## Ti$_{10}$Zn$_{3}$As$_{6}$P$_{6}$Pt$_{21}$ in I4/mmm, no. 139, migration of the Pt interstitial, path: the easiest
ML-r²SCAN on a learned potential's paths results
migration barrier: 1.02 eV

## La$_{44}$Th$_{2}$AlTl$_{7}$Os$_{14}$ in Cmc2$_{1}$, no. 36
ML-r2SCAN meta-GGA results
estimated band gap: 0.00 eV

## SnO$_{2}$(100) (P4$_{2}$/mnm) with a RbNdS$_{2}$(0001) (R$\bar{3}$m) overlayer
ML-r²SCAN+rVV10 with HSE06 band edges results
remark: 4f levels left out
valence offset (film less substrate): 3.19 eV

## Nb$_{3}$Pt(100) (Pm$\bar{3}$n) deposited on Pd$_{3}$P$_{2}$S$_{8}$(0001) (P$\bar{3}$m1)
ML-r²SCAN+rVV10 with HSE06 band edges results
remark: this method failed a lab check
electron barrier: 1.05 eV

## Pt in Fm-3m, dilute P solute
ML-r2SCAN meta-GGA results
heat of solution from its element: 0.37 eV

## Ga$_{2}$TiO$_{5}$ in C2/c, no. 15
ML-HSE06 hybrid DFT results
electronic permittivity: 4.55

## SrCa$_{3}$Ge$_{16}$Se$_{20}$ in Cm, no. 8
ML-r²SCAN+rVV10 results
shear modulus: 21.6 GPa

## Sr3YMn2W2O12 in P1
ML-r²SCAN+U and HSE06 results
static dielectric constant: 24.8

## InAl(BO$_{3}$)$_{2}$ in R$\bar{3}$, no. 148, (10$\bar{1}$4) surface
ML-r2SCAN meta-GGA results
ionization potential: 7.37 eV

## Be$_{2}$ZnBr$_{2}$Cl$_{4}$ in Fmm2, no. 42
ML-r²SCAN+rVV10 results
hole mass: 3.6 m_e

## monolayer InSe on TiTe2
ML-r²SCAN+rVV10 with HSE06 band edges results
remark: this method failed a lab check
electron barrier: 0.92 eV

## amorphous SiO$_{2}$/HfO$_{2}$ gate stack with 75% Ge–25% Ba oxide dipole layer
ML-r2SCAN meta-GGA results
remark: a learned potential made the glass; this method failed a lab check; the HfO2 is largely crystalline
threshold shift: -0.517 V

## K$_{2}$LiAgTe$_{2}$ in Ibam, no. 72
ML-HSE06 hybrid DFT results
estimated band gap: 2.42 eV

## TlVO$_{3}$·H$_{2}$O in Pnma, no. 62, O vacancy ($\mathrm{Vac_{O}}$)
ML-r²SCAN+rVV10 with HSE06 band edges results
remark: further charges may be stable
transition level above valence band (0/-1): 3.03 eV

## NiIn2Se4 in I-4
ML-r²SCAN+rVV10 results
electron effective mass: 1.95 m_e

## BeB$_{2}$S$_{4}$ in Cc, no. 9
ML-r2SCAN meta-GGA results
estimated band gap: 2.61 eV

## Al$_{2}$TiS$_{5}$ in C2/m, no. 12
ML-r²SCAN+rVV10 results
estimated band gap: 0.54 eV

## Sc8As4Se3 in C2/m
ML-r²SCAN+rVV10 results
plasma frequency: 2.84 eV

## MgS0.5Se0.5/Al0.6875Ga0.3125As0.3125Sb0.6875 on InP(001)
ML-HSE06+SOC results
remark: this method failed a lab check
hole barrier from the first layer into the second: -2.37 eV

## amorphous Cu–Ga–O (47 at.% Cu, 5 at.% Ga and 48 at.% O)
ML-r²SCAN+rVV10 results
remark: a learned potential made the glass
formation energy: -1.06 eV/atom

## Nd3YCd15S21 in P4/mmm
ML-r²SCAN and HSE06 results
static dielectric constant: 23.2

## Ti2RhAl in I4/mmm
ML-r2SCAN meta-GGA results
formation energy: -0.67 eV/atom

## pabstite (BaSnSi3O9), (0001) surface, from the bulk band edges
ML-r2SCAN meta-GGA results
ionization potential: 4.75 eV

## W3Nb on amorphous HfO2
ML-r2SCAN meta-GGA results
remark: a learned potential made the glass; this method failed a lab check
effective work function: 3.80 eV

## Mg$_{3}$Al$_{2}$S$_{6}$ in R3, no. 146, neutral Mg vacancy ($\mathrm{V_{Mg}}$), magnesium-rich environment
ML-r2SCAN meta-GGA results
formation energy: 5.40 eV

## amorphous La–Ga–Ge–S (37 at.% La, 8 at.% Ga, 28 at.% Ge and 27 at.% S)
ML-r²SCAN with HSE06's shift results
remark: a learned potential made the glass; this method failed a lab check
estimated Tauc gap: 1.94 eV

## amorphous Y47La25Nb16Al12 oxide
ML-r²SCAN+rVV10 results
remark: a learned potential made the glass
density: 5.29 g/cm³

## Cs$_{2}$MgPo$_{2}$ in Ibam, no. 72
ML-HSE06, on the structure from r²SCAN+rVV10 results
electronic permittivity in HSE06: 4.45

## In$_{0.75}$Al$_{0.25}$P/ZnSe$_{0.1875}$Te$_{0.8125}$, coherently strained to (001)-oriented GaAs
ML-HSE06+SOC results
remark: this method failed a lab check
electron barrier from the first layer into the second: 0.38 eV

## NiV$_{3}$Se$_{6}$ in P6$_{3}$22, no. 182
ML-r2SCAN meta-GGA results
bulk modulus: 64 GPa

## Ba$_{10}$Ca$_{3}$Ni$_{4}$Au$_{3}$ in Pmn2$_{1}$, no. 31
ML-r²SCAN+rVV10 results
estimated band gap: 0.00 eV

## SrRh$_{2}$As$_{2}$ in I4/mmm, no. 139, (103) surface
ML-DFT (PBEsol) results
work function: 3.87 eV